# A fitted model's guesses

- Os3Ir in contact with a-ZrO2: ML-r2SCAN (remark: a learned potential made the glass) work per unit area to separate the interface without relaxation 2.26 J m-2
- crystalline TiZrC2 in contact with a-HfO2: ML-r2SCAN (remark: a learned potential made the glass) work per unit area to separate the interface without relaxation 1.78 J m-2
- LuMo in contact with a-HfO2, with 7 interfacial O atoms per nm²: ML-r2SCAN (remark: a learned potential made the glass) work per unit area to separate the interface without relaxation 3.74 J m-2
- BiNi on amorphous HfO2: ML-r2SCAN (remark: a learned potential made the glass) work per unit area to separate the interface without relaxation 0.11 J m-2
- crystalline Au3Mo in contact with a-Al2O3: ML-r2SCAN (remark: a learned potential made the glass) work per unit area to separate the interface without relaxation 1.06 J m-2
- InTi in contact with a-Al2O3: ML-r2SCAN (remark: a learned potential made the glass) work per unit area to separate the interface without relaxation 0.99 J m-2
- Zn3Ta in contact with a-SiO2: ML-r2SCAN (remark: a learned potential made the glass) work per unit area to separate the interface without relaxation 0.28 J m-2
- crystalline NbAlN2 in contact with a-ZrO2: ML-r2SCAN (remark: a learned potential made the glass) work per unit area to separate the interface without relaxation 3.12 J m-2
- AgTa on amorphous Al2O3 with 2 O/nm² between them: ML-r2SCAN (remark: a learned potential made the glass) work per unit area to separate the interface without relaxation 1.65 J m-2
- W3Tc on amorphous HfO2: ML-r2SCAN (remark: a learned potential made the glass) work per unit area to separate the interface without relaxation 2.86 J m-2
- crystalline MoTaN2 in contact with a-Al2O3, with 7 interfacial O atoms per nm²: ML-r2SCAN (remark: a learned potential made the glass) work per unit area to separate the interface without relaxation 3.49 J m-2
- crystalline NbYN2 in contact with a-Al2O3: ML-r2SCAN (remark: a learned potential made the glass) work per unit area to separate the interface without relaxation 1.94 J m-2